Estimates, from a fitted model

# ML-estimated band gap energy [eV]; ML-estimated shear modulus [gigapascals]
F-43m AlAs0.26P0.74, 2.24, 47.8
HoH₁.₅₆O₀.₄₄, 1.63, 58
In₀.₉₄₅₃Ga₀.₀₄₉₈Se₀.₉₉₅Sc₀.₀₁, 1.32, 15.0
B2Sb4Sr3, 0.99, 19.9
Si₀.₀₂₃₄S₀.₀₀₂₆Ge₀.₉₆₆Sn₀.₀₀₈, 0.72, 45.7
Zn₀.₄Mg₀.₆Ga₂O₄, 4.84, 85
Mg₂Nd₂SiO₇, 6.10, 75
ZnErRbTe₃, 1.76, 13.8
Cs₀.₆Rb₀.₄TeI₃, 1.42, 5.7
C2/m Pb₂W₀.₃S₀.₇O₅, 3.82, 17.9
SrCo₀.₀₅Cd₀.₉₅SiO₄, 3.82, 43.7
W₃CoZnO₈, 1.53, 71
Ca₁₅B₈N₂₅, 3.48, 35.0
P2₁ VSi₃N₃, 1.64, 123
TmBa₂SbO₆, 4.32, 88
RbSmSe₂O₈, 4.68, 22.7
Cl₁₃N₂P₃Si, 4.44, 4.96
Cs₃Ta₉W₄Se₃₂, 0.45, 18.0
GaSb₀.₇₅As₀.₂₅, 0.66, 36.2
La₂Hf₃K₂O₁₀, 5.24, 74
N₂O₆S₂Tl₂Zr, 3.60, 17.1
InHoS₃, 1.98, 27.2
SnGe₀.₈Si₀.₂, 0.42, 32.9
Te0.55Se0.45, 0.93, 14.3